Estimates, from a fitted model

For each compound: ML-estimated cell parameter c [nm]; ML-estimated total thermal conductivity [W/(m K)]; ML-estimated volume per atom [Å³]
rhombohedral Ho6O12S (No. 148): 0.89 2.73 13.14
tetragonal neodymium silver phosphide NdAg2P2 (No. 139): 0.90 14.2 19.54
hexagonal Au3ILa5 (No. 193): 0.80 2.33 29.5
rhombohedral copper iodide CuI2 (No. 166): 1.84 1.43 31.9
rhombohedral iron chromium oxide Fe1.36Cr0.64O3 (No. 167): 1.53 8.7 10.12
hexagonal neodymium iron aluminum silicide Nd3Fe3Al2Si (No. 189): 0.60 2.78 19.56
tetragonal MgPPd5 (No. 123): 0.70 43.3 14.88
trigonal V1.13Se0.81Te1.19 (No. 164): 0.83 3.10 22.3